Machine-learning estimates, not calculations

| formula | system | method | result |
|---|---|---|---|
| wurtzite GaN | nearest-neighbor pair of an extra, interstitial C atom and Sc substituting for Ga | ML-estimated HSE06 | binding energy when E_F lies at mid-gap 0.34 eV |
| monoclinic HfO2 | single K interstitial and the C_i defect side by side | ML-HSE06 | pair binding energy at total charge +1 0.38 eV |
| α-Al2O3 | complex of Ta at an Al site and a V_Al vacancy | ML-estimated HSE06 | binding energy evaluated at the valence band's top -0.77 eV |
| α-quartz SiO2 | Zr_Si substitution next to an extra, interstitial Fe atom | surrogate HSE06 | binding energy (positive if they attract) (Fermi level at mid-gap) 0.26 eV |